Estimates for ideal, clean interfaces

Fm-3m Pb(111) on R-3 CaMgC2O6(10-14)
functional: surrogate r2SCAN+rVV10
remark: this method failed a lab check: work of separation
work of separation: 0.3 J/m²

face-centered cubic Au(111) deposited on zinc-blende AgI(110)
functional: surrogate r2SCAN+rVV10
remark: this method failed a lab check: work of separation
work of separation: 0.8 J/m²